Calculated results with some random noise added

When Ga incorporated on the Hf sublattice paired with Mg incorporated on the Hf sublattice (GaHf–MgHf) in ordered Hf$_{0.5}$Zr$_{0.5}$O$_{2}$ (Pc) (modeled as an ordered alloy) is calculated with approximate DFT-HSE06 (remark: some electrons of Ga_Hf–Mg_Hf(-5) may be the host's own; Ga_Hf–Mg_Hf(-5) may not be converged; the host may rearrange around Ga_Hf–Mg_Hf(-5)), the transition level (3−/5−) above E$_{v}$ is 5.69 eV. When Nb incorporated on the Hf sublattice paired with Sc incorporated on the Hf sublattice (NbHf–ScHf) in m-HfO$_{2}$ is calculated with approximate DFT-HSE06, the acceptor level (0/−) above E$_{v}$ is 4.3 eV.